Note: every value here is a machine-learned estimate of the named method's result; none was calculated or measured. Some random noise has been added.

Based on ML-predicted HSE06, the neutral complex binding energy for the Pd_i defect and one S atom in an interstitial position on neighbouring sites in SiGe, ordered as zinc blende (the real alloy is random) is estimated at 1.2 eV.
The predicted pairing energy (isolated neutral defects minus neutral pair, positive if bound) for Na at an interstitial site paired with N substituting for Si at nearest-neighbour distance in SiGe, ordered as zinc blende (the real alloy is random), using ML-predicted HSE06, is 0.77 eV.
The ML-predicted HSE06 value of the attachment energy (one extra neutral interstitial joining a neutral cluster, positive if bound) for an extra Mn atom between lattice sites added to a vacancy with one Mg on neighbouring lattice sites in Si is 2.4 eV.
With exchange and correlation described by ML-predicted HSE06, the pair binding strength (energy by which the neutral pair lies below its separate neutral constituents) for germanium with one Zr atom in an interstitial position sitting right next to P at a site normally held by Ge is 0.9 eV.
